Estimated by a model fitted to DFT

Compound; Theory; Remark; Interfacial work of separation [J m⁻²]
P-6m2 MoP(10-11) on R3c BiAlO3(11-20); surrogate r2SCAN+rVV10; this method failed a lab check: work of separation; 2.1
HfH2(101)/ferroelectric orthorhombic HfO2(100); surrogate r2SCAN+rVV10; this method failed a lab check: work of separation; 1.7
SrMg(100)/GaAs(110); surrogate r2SCAN+rVV10; this method failed a lab check: work of separation; 1.4
Th(110)/Fe3Al2Si4(010); surrogate r2SCAN+rVV10; -; 3.4
Nb3S4(11-20)/Ta(100); surrogate r2SCAN+rVV10; -; 2.6
NbGe2(0001)/Sn(101); surrogate r2SCAN+rVV10; -; 1.8
CoSi2(110)/YB2(10-11); surrogate r2SCAN+rVV10; -; 3
Ru(0001) on Al2O3(01−12) (corundum structure); surrogate r2SCAN+rVV10; this method failed a lab check: a work of adhesion's change between two substrates; 1.7
CoCr2O4(111)/FeAs2(010); surrogate r2SCAN+rVV10; -; 1.2
CsCuO(100)/InBO3(10-11); surrogate r2SCAN+rVV10; -; 1.3
Y2C(0001)/PtIn2(110); surrogate r2SCAN+rVV10; -; 2.5
Nb2GaC(0001)/IrGe4(0001); surrogate r2SCAN+rVV10; -; 4.1
Ca2SnO4(010)/BAs(111)B; surrogate r2SCAN+rVV10; -; 2.8
Cmcm ZrTe5(010) on Pnma BaH2(001); surrogate r2SCAN+rVV10; this method failed a lab check: work of separation; 0.4
V3Sn(111)/LaPb3(100); surrogate r2SCAN+rVV10; -; 2.2
Im-3m Fe(110) on I4/mmm TaNi2(001); surrogate r2SCAN+rVV10; -; 4.4
Cu3NbS4(110)/YScO3(001); surrogate r2SCAN+rVV10; -; 1.3
CoSn2(100)/CuSbS2(001); surrogate r2SCAN+rVV10; this method failed a lab check: work of separation; 0.6
Ag3Sn(021)/SrMg2N2(0001); surrogate r2SCAN+rVV10; this method failed a lab check: work of separation; 1.1
MnPS3(001)/Cu2CdSiTe4(103); surrogate r2SCAN+rVV10; -; 0.2
Cmc21 K2S3(100) on P2/c MgWO4(110); surrogate r2SCAN+rVV10; -; 0.6
BaF2(110)–W(110) interface; surrogate r2SCAN+rVV10; this method failed a lab check: a work of adhesion's change between two substrates; 0.6
VN(100)/Ga2Te5(121); surrogate r2SCAN+rVV10; this method failed a lab check: work of separation; 0.8
TiB2(0001)/Rh2P(111); surrogate r2SCAN+rVV10; -; 4.7